Estimates for ideal, clean interfaces

ML-estimated r2SCAN+rVV10 predicts that I4/mmm VNi3(112) on Fm-3m VN(100) has a work of separation (WoS) of 2.85 J/m^2.

ML-estimated r2SCAN+rVV10 predicts that MgCO3(10-14) covered by Pt(100) (remark: this method failed a lab check: work of separation) has a work of separation (WoS) of 0.57 J/m^2.

ML-estimated r2SCAN+rVV10 gives CsAgO(100) covered by KO(010) a work of separation (WoS) of 0.51 J/m^2.

ML-estimated r2SCAN+rVV10 predicts that Y2BiO2(101) covered by Ba3SnO(111) has a work of separation (WoS) of 1.51 J/m^2.

ML-estimated r2SCAN+rVV10 predicts that Au(110) covered by CoAl(110) has a work of separation (WoS) of 3.14 J/m^2.

ML-estimated r2SCAN+rVV10 gives P4/mmm Ba2Nb5O9(001) on Pnma Ca2Ge(100) (remark: this method failed a lab check: work of separation) a work of separation (WoS) of 1.84 J/m^2.

ML-estimated r2SCAN+rVV10 gives LiPd(10-10) covered by Pt5Se4(001) a work of separation (WoS) of 2.08 J/m^2.

ML-estimated r2SCAN+rVV10 gives Ba2ZrO4(001) covered by AgAlO2(10-10) a work of separation (WoS) of 0.61 J/m^2.

ML-estimated r2SCAN+rVV10 predicts that Fm-3m ScB12(110) on P63mc AlN(11-20) (remark: this method failed a lab check: work of separation) has a work of separation (WoS) of 3.24 J/m^2.

ML-estimated r2SCAN+rVV10 predicts that Li2Se(111) covered by HfO2(010) [Pbca] has a work of separation (WoS) of 0.88 J/m^2.

ML-estimated r2SCAN+rVV10 predicts that a Na(110) coating on MoB2(01−12) (remark: this method has passed no lab check, and failed one on pairs that react) has an interfacial cleavage energy of 1.63 J/m^2.

ML-estimated r2SCAN+rVV10 predicts that Pnma BaCu2S2(100) on P-3m1 MgI2(0001) has a work of separation (WoS) of 0.36 J/m^2.

ML-estimated r2SCAN+rVV10 gives Fm-3m Rh(110) on P4/nmm HfSiS(001) a work of separation (WoS) of 2.08 J/m^2.

ML-estimated r2SCAN+rVV10 gives Y2O3(110) covered by V(100) (remark: this method failed a lab check: work of separation) a work of separation (WoS) of 1.9 J/m^2.

ML-estimated r2SCAN+rVV10 predicts that LuIr2(100) covered by PrMg(100) has a work of separation (WoS) of 3.55 J/m^2.

ML-estimated r2SCAN+rVV10 predicts that a Fe(110) coating on α-cristobalite-structured SiO2(111) (remark: this method failed a lab check: a work of adhesion's change between two substrates) has an interfacial cleavage energy of 1.21 J/m^2.